Surrogate-model predictions

Within ML-HSE06, interstitially diffusing Sb [0] in hafnon, HfSiO4 is found to have an energy barrier for diffusion (excluding formation) of 0.5 eV.

S migration by the interstitial mechanism in LiTaO3 in R3c (rhombohedral, charge -2) was studied in ML-HSE06, where its migration barrier equals 1.36 eV.